{"compound": "tetragonal Ga2AsP(100) [zincblende (110)]/cubic PbTiO3(100) interface", "method": "ML-r2SCAN+rVV10", "remark": "this method failed a lab check", "W_sep [J/m²]": 0.8}
{"compound": "monolayer MoSSe (S side down) on NbS2", "method": "ML-r2SCAN+rVV10 with HSE06 band edges", "remark": "this method failed a lab check", "n-SBH [eV]": 1.5}
{"compound": "amorphous Si68Mg29Zr3 oxide", "method": "ML-r2SCAN+rVV10", "remark": "a learned potential made the glass", "per-atom formation energy [eV per atom]": -3.0}
{"compound": "KTi5Cu3Sn2Au9", "space_group": "C2/m", "method": "ML-r2SCAN meta-GGA", "bulk modulus K [GPa]": 78}
{"compound": "SrReO4(NO3)", "space_group": "C2", "method": "ML-r2SCAN+rVV10", "elastic shear modulus [GPa]": 14}
{"compound": "Y3Pa4In24Fe8", "space_group": "I4/mmm", "method": "ML-r2SCAN, quasi-harmonic to first order", "r²SCAN orientation-averaged coefficient of linear thermal expansion at 300 K [×10⁻⁶ K⁻¹]": 15}
{"compound": "amorphous Si78Al22 oxynitride with 40% N", "method": "ML-r2SCAN meta-GGA", "remark": "a learned potential made the glass", "dielectric constant κ (static)": 6.6}
{"compound": "CaMn2As2", "space_group": "I4/mmm", "method": "ML-r2SCAN meta-GGA", "remark": "without LO-TO splitting", "highest optical phonon frequency at Γ [cm⁻¹]": 249}
{"compound": "GaP0.1875Sb0.8125/In0.5Al0.5As0.5Sb0.5 interface (substrate: GaAs(001))", "method": "ML-HSE06 + SOC", "remark": "this method failed a lab check", "conduction band discontinuity ΔEc (positive if higher in In0.5Al0.5As0.5Sb0.5) [eV]": -0.2}
{"compound": "amorphous ZnO-SnO2-WO3-Al2O3 (molar ratio 52.1:28.7:12.8:6.4)", "method": "ML-r2SCAN meta-GGA", "remark": "a learned potential made the glass", "dielectric constant κ (static)": 14}
{"compound": "amorphous Te36Se34Ga17Sb13", "method": "ML-r2SCAN+D3", "remark": "a learned potential made the glass", "ΔE_form [eV per atom]": -0.2}
{"compound": "ordered Ba1.5Ca0.5LiGeN3", "space_group": "P-1", "method": "ML-r2SCAN meta-GGA", "remark": "without LO-TO splitting", "highest optical phonon frequency at Γ [cm⁻¹]": 702}
{"compound": "amorphous HfO2-SiO2 (molar ratio 62:38)", "method": "ML-r2SCAN+rVV10", "remark": "a learned potential made the glass", "per-atom formation energy [eV per atom]": -3.4}
{"compound": "Fe", "space_group": "P63/mmc", "system": "Hf as a dilute alloying solute", "method": "ML-r2SCAN meta-GGA", "solution enthalpy referenced to the pure solute element [eV]": 0.1}
{"compound": "Hf2PSe2", "space_group": "R-3m", "method": "ML-r2SCAN+rVV10", "estimated energy band gap [eV]": 0.0}
{"compound": "Ca2Si", "space_group": "P-62m", "system": "Cu interstitial", "method": "an ML model of the study of a defect (r2SCAN, against HSE06's band edges)", "remark": "further charges may be stable", "formation energy of the defect with the Fermi level at mid-gap, under growth conditions that favour it [eV]": 1.0}
{"compound": "ZnCdGa4TeAs6", "space_group": "Cc", "method": "ML-r2SCAN meta-GGA", "r2SCAN high-frequency relative permittivity": 13}
{"compound": "Ni(111) bonded to MgO(110) (rock salt type)", "method": "ML-r2SCAN+rVV10", "remark": "this method failed a lab check", "W_sep [J/m²]": 2.1}
{"compound": "InGeNbO6", "space_group": "P42nm", "method": "ML-r2SCAN meta-GGA", "bulk modulus K [GPa]": 218}
{"compound": "Re(0001) bonded to CaTiO3(001) (orthorhombic perovskite type)", "method": "ML-r2SCAN+rVV10 with HSE06 band edges", "n-SBH [eV]": 0.2}
{"compound": "amorphous HfO2-ZrO2-TiO2 (molar ratio 53:28:19)", "method": "ML-r2SCAN with HSE06's shift", "remark": "a learned potential made the glass; this method failed a lab check", "estimated Tauc band gap [eV]": 4.4}
{"compound": "cinnabar-type HgO", "system": "Hg self-interstitial", "method": "ML-r2SCAN+rVV10 with HSE06 band edges", "remark": "further charges may be stable", "E(+/0) - E_VBM [eV]": 1.9}
{"compound": "ScSbO2", "space_group": "R-3m", "system": "(0001) face", "method": "ML-r2SCAN meta-GGA", "specific surface energy [J/m²]": 0.5}
{"compound": "MgCo2O4", "space_group": "Fd-3m", "system": "(100) face", "method": "ML-r2SCAN meta-GGA", "r²SCAN ΔE_ads(O) [eV]": 1.9}